NiCr<sub>8</sub>Sb<sub>7</sub>O<sub>24</sub> (space group P2/c)
functional: ML-r²SCAN+U
hole mass: 5 m_e

Ba2CeThAs4 (space group Imma)
functional: ML-r²SCAN+rVV10
hole mass: 0.7 m_e